Values estimated by a neural network for materials that may not exist

[ML-HSE06+SOC] InxAl1−xP (x = 0.8125)/AlAs1−xSbx (x = 0.6875) interface, strained to GaAs (001) (remark: this method failed a lab check): hole barrier from the first layer into the second = -0.9 eV
[ML-HSE06+SOC] AlxGa1−xN (x = 0.0625)/InxAl1−xN (x = 0.25) interface, strained to AlN (10−10) (remark: this method failed a lab check): hole barrier from the first layer into the second = 0.1 eV
[ML-HSE06+SOC] Al0.4375Ga0.5625P0.3125Sb0.6875/Al0.5Ga0.5As0.75P0.25 on Zn0.625Cd0.375Se(001) (remark: this method failed a lab check): hole barrier from the first layer into the second = 0.6 eV
[ML-HSE06+SOC] InxGa1−xN (x = 0.25)/In0.3125Al0.5625Ga0.125N interface, strained to AlN (0001) (remark: this method failed a lab check): hole barrier from the first layer into the second = 0.2 eV